Surrogate-model predictions

At the ML-HSE06 level, the Ca_Hf–Si_Hf pair in ordered Hf0.5Zr0.5O2 (#7) (alloy in an ordered configuration) shows a complex binding energy (neutral defects, isolated defects minus complex) of 1.33 eV.
At the estimated HSE06 level, the Li_Ga–Co_i pair in monoclinic gallium(III) oxide shows a complex binding energy (EF at the CBM, isolated defects minus complex) of 1.58 eV.
At the surrogate HSE06 level, K on Ga's site next to Mg on In's site in InGaZnO4 (P2/m) (an ordered alloy) shows a complex binding energy ((K_Ga-Mg_In)⁰ formed from K_Ga⁰ + Mg_In⁰, isolated defects minus complex) of 0.93 eV.
At the surrogate HSE06 level, the C_N–Zr_Si pair in sinoite (disilicon dinitride oxide) shows a complex binding energy ((C_N-Zr_Si)⁻ formed from C_N⁻ + Zr_Si⁰, isolated defects minus complex) of -0.17 eV.